| Compound | Space group | Theory | γ_surf [J/m²] |
|---|---|---|---|
| Zr5CuAg3(10-10) surface | P6_3/mcm | ML-r2SCAN+rVV10 | 1.75 |